Estimates, from a fitted model

compound | ML-estimated bulk modulus B [GPa]
Fe$_2$Te$_2$Se = 38.5
BaNaF$_3$ = 55
Ir0.01Te0.99O2 = 48.8
K(InSb$_3$)$_4$ = 30.5
V$_9$O$_{26}$ = 61
In3F = 42.2
CsReS$_4$ = 13.3
SrZn(GeO$_3$)$_2$ = 97